Estimates for ideal, clean interfaces

## orthorhombic YCuS2 (001) with a trigonal Nd2O2Se (0001) overlayer
ML-r2SCAN+rVV10 results
work of separation: 0.67 J/m^2

## P6/mmm ScB2(11-20) on P-3m1 CaI2(0001)
ML-r2SCAN+rVV10 results
remark: this method failed a lab check: work of separation
work of separation: 0.31 J/m^2

## Ce (111) on top of SnO2 (110)
ML-r2SCAN+rVV10 results
remark: this method failed a lab check: a work of adhesion's change between two substrates
work of separation: 3.18 J/m^2

## Sc (0001) on top of ScPO4 (100)
ML-r2SCAN+rVV10 results
remark: this method failed a lab check: a work of adhesion's change between two substrates
work of separation: 1.52 J/m^2

## P63/mmc VP(10-10) on P-3m1 Ni2In3(10-10)
ML-r2SCAN+rVV10 results
work of separation: 2.3 J/m^2

## Pnma NiSi(011) on Pm-3m HoTl(100)
ML-r2SCAN+rVV10 results
work of separation: 3.46 J/m^2

## orthorhombic Sr2Si (001) with an orthorhombic Ru5Si3 (010) overlayer
ML-r2SCAN+rVV10 results
remark: this method failed a lab check: work of separation
work of separation: 2.35 J/m^2

## hexagonal MgB2 (10-10) with a MAX-phase Ti2GaN (10-11) overlayer
ML-r2SCAN+rVV10 results
work of separation: 3.63 J/m^2

## trigonal BaMg2P2 (0001) with an A15 Nb3Te (111) overlayer
ML-r2SCAN+rVV10 results
remark: this method failed a lab check: work of separation
work of separation: 2.45 J/m^2

## tetragonal Mo5Ge3 (110) with a FeSi-type PdGa (110) overlayer
ML-r2SCAN+rVV10 results
work of separation: 3.55 J/m^2

## P-3m1 Ti2O(0001) on Pnma HfSi(210)
ML-r2SCAN+rVV10 results
work of separation: 3.67 J/m^2

## cubic LaPb3 (100) with a cubic V3Sb (111) overlayer
ML-r2SCAN+rVV10 results
work of separation: 2.19 J/m^2